Estimates for ideal, clean interfaces

ML-estimated r²SCAN+rVV10 predicts that cubic Cs2PtCl6(100) on trigonal Tm2O2S(01-11) has a work of separation of 0.2 J/m².
ML-estimated r²SCAN+rVV10 predicts that hexagonal PtSb(10-11) on rhombohedral SrNiF6(11-20) (remark: this method failed a lab check: work of separation) has a work of separation of 1.23 J/m².
ML-estimated r²SCAN+rVV10 gives tetragonal Mo3B2(100) on spinel ZnRh2O4(100) (remark: this method failed a lab check: work of separation) a work of separation of 4.88 J/m².
ML-estimated r²SCAN+rVV10 gives face-centered cubic Pt(111) on half-Heusler ThNiSn(110) (remark: this method failed a lab check: work of separation) a work of separation of 3.84 J/m².
ML-estimated r²SCAN+rVV10 gives the Rh(111)/Si-terminated caesium chloride-structured RuSi(111) interface (remark: this method has passed no lab check, and failed one on pairs that react) a work of separation of 4.61 J/m².
ML-estimated r²SCAN+rVV10 predicts that CaF2-type NiSi2(110) on face-centered cubic Pd(100) has a work of separation of 4.11 J/m².
ML-estimated r²SCAN+rVV10 gives Pnma Co2Si(101) on P-421m BaSe3(100) (remark: this method failed a lab check: work of separation) a work of separation of 2.25 J/m².
ML-estimated r²SCAN+rVV10 predicts that the K(110)/Li-terminated γ-LiAlO2-structured LiAlO2(101) interface (remark: this method failed a lab check: a work of adhesion's change between two substrates) has a work of separation of 0.38 J/m².